Estimated by a model fitted to DFT

Task: estimate the estimated r²SCAN+rVV10 result for I4/mcm Nb5Ge3(110) on Cmcm YSi(001).
Answer: W_sep 2.8 J/m^2

Q: What does estimated r²SCAN+rVV10 give for ZrTe(11-20) [P-6m2] deposited on LiF(100) [Fm-3m] (remark: this method failed a lab check: work of separation)?
A: The W_sep is 0.2 J/m^2.

Q: What does estimated r²SCAN+rVV10 give for P3121 Se(10-10) on P-3m1 CaCd2P2(10-11)?
A: The W_sep is 0.5 J/m^2.

Q: What does estimated r²SCAN+rVV10 give for ZrSi₂(001) [Cmcm] deposited on FeSe₂(010) [Pnnm] (remark: this method failed a lab check: work of separation)?
A: The W_sep is 1.6 J/m^2.

Task: estimate the estimated r²SCAN+rVV10 result for a Fe(110) coating on YF₃(010) (β-YF3 type) (remark: this method failed a lab check: a work of adhesion's change between two substrates).
Answer: W_sep 0.6 J/m^2

Q: What does estimated r²SCAN+rVV10 give for MgAu(111) [Pm-3m] deposited on Cs₂GeF₆(111) [Fm-3m] (remark: this method failed a lab check: work of separation)?
A: The W_sep is 0.3 J/m^2.

Q: What does estimated r²SCAN+rVV10 give for a Co(0001) coating on MgTiO₃(10−14) (ilmenite type) (remark: this method failed a lab check: a work of adhesion's change between two substrates)?
A: The W_sep is 1.2 J/m^2.

Q: What does estimated r²SCAN+rVV10 give for a Be(0001) coating on MoO₂(100) (tugarinovite type) (remark: this method has passed no lab check, and failed one on pairs that react)?
A: The W_sep is 2 J/m^2.

Task: estimate the estimated r²SCAN+rVV10 result for Sc₂C(0001) [P-3m1] deposited on V₂GaC(10-10) [P6₃/mmc].
Answer: W_sep 2.2 J/m^2

Q: What does estimated r²SCAN+rVV10 give for Sr₃Ti₂O₇(001) [I4/mmm] deposited on Si(100) [Fd-3m]?
A: The W_sep is 2.1 J/m^2.

Task: estimate the estimated r²SCAN+rVV10 result for In(101) [I4/mmm] deposited on Sn(100) [I4₁/amd].
Answer: W_sep 1 J/m^2

Q: What does estimated r²SCAN+rVV10 give for NdPt₂(110) [Fd-3m] deposited on NdScO₃(100) [Pnma] (remark: this method failed a lab check: work of separation)?
A: The W_sep is 1.8 J/m^2.

Task: estimate the estimated r²SCAN+rVV10 result for FeNi₃(100) [Pm-3m] deposited on BaMg₂Bi₂(0001) [P-3m1] (remark: this method failed a lab check: work of separation).
Answer: W_sep 1.8 J/m^2

Q: What does estimated r²SCAN+rVV10 give for Ibam Ti6Ge5(010) on I4/mmm NbGa3(112)?
A: The W_sep is 2.8 J/m^2.

Task: estimate the estimated r²SCAN+rVV10 result for NbAu₂(10-10) [P6/mmm] deposited on PtGe(001) [Pnma].
Answer: W_sep 3.6 J/m^2

Q: What does estimated r²SCAN+rVV10 give for NiAl(110) on Ga2O3(0001) (corundum structure) (remark: this method failed a lab check: a work of adhesion's change between two substrates)?
A: The W_sep is 1.4 J/m^2.